# Surrogate-model predictions for real and hypothetical materials

Mg4ZrNb7Al2P2 [P63/mmc]; ML-DFT-r2SCAN; ρλ figure of merit along the worst transport axis: 33.1 ×10⁻¹⁶ Ω m²
SrTa3Ga17Co [P-3m1]; ML-DFT-r2SCAN; ρλ figure of merit along the worst transport axis: 52 ×10⁻¹⁶ Ω m²